Learned estimates of DFT results (not calculations)

- PbS [Fm-3m], Ce on Pb's site, in the growth that favours it most: ML-r²SCAN+rVV10 with HSE06 band edges (remark: further charges may be stable) formation energy at the VBM for charge state +1 -0.2 eV
- La₂Pd₄Ge₃Bi [P4̄m2]: ML-DFT (r2SCAN) interband imaginary permittivity ε″ at 0.75 eV 40
- AuK₂Cl [Cmcm]: ML-r²SCAN+rVV10 E(VB) − E(VB−1) 1.86 eV
- SmWO4Br [P-1]: ML-r²SCAN shifted to the HSE06 gap direct-transition absorption onset at α = 1 × 10⁴ cm⁻¹ 4.6 eV
- Al₃In₄Zn₄ [P1̄]: ML-DFT (r2SCAN) ħω_p,min 6.6 eV
- InSbS₄ [P6̄2m]: ML-DFT (r2SCAN) longitudinal sound velocity 3.6 km/s
- Zn3InGaN4 [P63cm]: ML-DFT (r2SCAN) effective mass of holes in the a–b plane 0.9 m_0
- Nb₂OTe₄N₁₀ [Pmn2₁]: ML-r²SCAN + SOC spin-splitting coefficient α_VB 0.155 eV Å
- Mn₈Rb₃K₄FrBr₂₄ [Cmmm]: ML-r²SCAN+U+rVV10 spin wave (SW) bandwidth W_SW 8 meV
- Sr₂BrO₆H₃ [P6̄2m]: ML-r²SCAN shifted to the HSE06 gap n(589 nm) 1.7
- Li8Fe2O7 [P21/c]: ML-r²SCAN+U energy separation to the next conduction band of the same spin 0.0 eV
- Cu₆Sn₅(001) grown on ZnSe₂(110): ML-r²SCAN+rVV10 shortest nearest-neighbor distance across the interface 2.3 Å
- C₈H₁₈BrLiN₂O₄ [Fdd2]: ML-r²SCAN shifted to the HSE06 gap direct-transition absorption onset at α = 1 × 10⁴ cm⁻¹ 6.0 eV
- Cu₅In₄Th₃Ba₆ [P4̄3m]: ML-DFT (r2SCAN) Young's modulus E 43 GPa
- NiLa₂Sr₂Te₂O₁₂ [R3̄], calculated at 300 K: ML-r²SCAN+U percentage share of four-phonon interactions in the scattering of heat-conducting phonons 10
- C₇F₈Li₂O₃ [Pnma]: ML-r²SCAN + SOC k-linear conduction-band spin-splitting coefficient 0.000 eV Å
- RhScY₂ [Imm2]: ML-DFT (r2SCAN) Poisson's ratio 0.28
- Sc₁₂Co₁₀B₂Ir₃W [R3]: ML-DFT (r2SCAN) spectral reflectance R(λ) at 633 nm 54 %
- Ca₉Y₆Co₆B₂Au₁₅ [Immm]: ML-DFT (r2SCAN) net magnetic moment μ 0.00 μB per atom
- K8SnP4 [Fd-3m], at 300 K: ML-DFT (r2SCAN) wavenumber below which vibrational modes carry 50% of the heat current 30 cm^-1
- Al₂Zn₇ [P3̄1m]: ML-DFT (r2SCAN) √⟨v_F²⟩ 14 ×10⁵ m/s
- Sn₄Co₂Ir₃ [Cmcm]: ML-DFT (r2SCAN) phonon free energy F_ph(600 K) -182 meV per atom
- Ti8Sn2C3N3 [P-3m1]: ML-DFT (r2SCAN) E_coh (SOC) 6.3 eV/atom
- Ir₂V [C2/m]: ML-DFT (r2SCAN) net magnetic moment μ 0.00 μB per atom